- YbRh2 (R32, #155): ML-r²SCAN incompressibility 153 GPa
- SrLaSi2Bi3O11 (P-1, #2): ML-r2SCAN+rVV10 incompressibility 72 GPa
- Ti2MoMn3 (P4/mmm, #123): ML-r²SCAN incompressibility 192 GPa
- PrMoO4Cl (P21/c, #14): ML-r²SCAN incompressibility 67 GPa
- Y2Rh2Ga (Immm, #71): ML-r²SCAN incompressibility 114 GPa
- NbPd5Ge (P4/mmm): ML-r²SCAN incompressibility 179 GPa
- CdZn2BeTe4 (Pmc21, #26): ML-r2SCAN+rVV10 incompressibility 51.4 GPa
- KNb3Se6 (R-3, #148): ML-r2SCAN+rVV10 incompressibility 35.4 GPa
- Ti12V8Ge3Sb9 (P1): ML-r²SCAN incompressibility 117 GPa
- ZnCd2Ag4As2P14 (P21/m): ML-r²SCAN incompressibility 65 GPa
- PuGe (Fm-3m, #225): ML-r2SCAN+rVV10 incompressibility 71 GPa
- TaMnIrAl (F-43m, #216): ML-r²SCAN incompressibility 261 GPa
- C12H14AgN3O3Se (Pc): ML-r2SCAN+rVV10 incompressibility 16.3 GPa
- NaLi3Ge2Sn2 (P3m1, #156): ML-r²SCAN incompressibility 34.4 GPa
- MoPd6Zn (P4/mmm, #123): ML-r²SCAN incompressibility 194 GPa
- Cs2RbAcCl6 (C2/m): ML-r2SCAN+rVV10 incompressibility 16.3 GPa